Q: What does ML-r2SCAN+rVV10 give for RbLiPbCl<sub>6</sub> (No. 149)?
A: The electron effective mass is 1.48 m_e.

Q: What does ML-HSE06, on the structure from r2SCANh give for Ga3Ag3Ge3Se8S4 (I-4)?
A: The electronic permittivity in HSE06 is 6.41.

Task: estimate the ML-r2SCAN+rVV10 result for In<sub>0.69</sub>W<sub>0.31</sub>O<sub>1.965</sub> glass (remark: a learned potential made the glass).
Answer: formation energy -1.98 eV/atom

Q: What does ML-r2SCAN with hybrid band edges give for amorphous Pr0.9Al0.1O1.29N0.14 on InGaSb2 (remark: a learned potential made the glass; this method failed a lab check; 4f levels left out)?
A: The electron barrier is 2.46 eV.

Q: What does ML-r2SCAN+rVV10 give for Sc<sub>4</sub>PtS<sub>2</sub> (No. 63)?
A: The estimated band gap is 0.00 eV.

Q: What does ML-DFT (r2SCAN) give for Te and Sm on each other's sites in Sm4Te3Co2 (P2/m) (charge: 0)?
A: The energy to exchange two nearby atoms is 4.57 eV.

Task: estimate the ML-r2SCAN+rVV10 result for HfZrCuIn (No. 99).
Answer: formation energy -0.23 eV/atom

Q: What does ML-DFT (r2SCAN) give for Nb<sub>2</sub>MnRu<sub>3</sub>Zn<sub>2</sub> (No. 224)?
A: The shear modulus is 82 GPa.